formula; symmetry; method; remark; result
melt-quenched amorphous Si0.82Sn0.18O1.74N0.17; -; ML-r2SCAN+rVV10; a learned potential made the glass; formation energy per atom (E_form) -2.53 eV/atom
film of Ta2Ni (101) (I4/mcm) on ZrO2 (111) (Fm-3m), fit 3; -; ML-r2SCAN+rVV10 with HSE06 band edges; this method failed a lab check; n-type SBH 1.05 eV
Y2CoMnO6; P-4, No. 81; ML-r2SCAN+U; -; E_form -2.86 eV/atom
KMgF3 (100) (Pm-3m)/Rb2S (110) (Fm-3m) interface; -; ML-r2SCAN+rVV10 with HSE06 band edges; -; valence band offset ΔEv (positive if lower in Rb2S) -4.92 eV